# Machine-learning estimates (not simulated directly)

Calculations on Al2Hf3Ge2Si (No. 63) with ML-r²SCAN yield a shear modulus of 82 GPa.
Calculations on WCa2TeO8 (No. 3) with ML-r²SCAN yield a shear modulus of 42.9 GPa.
With ML-r²SCAN, we obtain for Al2Ba2GeO7 (No. 4) a shear modulus of 45.3 GPa.
Calculations on CsPbAuO4 (Imma) with ML-r2SCAN+U yield a shear modulus of 20.3 GPa.
Calculations on W2Na2O7 (No. 2) with ML-r²SCAN yield a shear modulus of 24.3 GPa.
With ML-r2SCAN+rVV10, we obtain for RuIn31Te16Se32 (No. 8) a shear modulus of 11.4 GPa.
Calculations on YLiGe (No. 189) with ML-r²SCAN yield a shear modulus of 53 GPa.
With ML-r²SCAN, we obtain for Cu4Y3Si4 (No. 71) a shear modulus of 82 GPa.
Calculations on In4KO8H3 (No. 187) with ML-r²SCAN yield a shear modulus of 40.0 GPa.
Calculations on Sn4Ca2Sr (No. 15) with ML-r²SCAN yield a shear modulus of 20.3 GPa.
Calculations on SnTiSc2N (No. 123) with ML-r²SCAN yield a shear modulus of 72 GPa.
With ML-r²SCAN, we obtain for B8As (No. 63) a shear modulus of 171 GPa.
Calculations on BaLaThZnAu2Bi4 (Cc) with ML-r2SCAN+rVV10 yield a shear modulus of 32.4 GPa.
Calculations on Cu3Zr5 (No. 65) with ML-r2SCAN+rVV10 yield a shear modulus of 40.0 GPa.
Calculations on Th7Zr3O20 (P-1) with ML-r²SCAN yield a shear modulus of 79 GPa.
Calculations on MnTi15C8 (No. 160) with ML-r²SCAN yield a shear modulus of 65 GPa.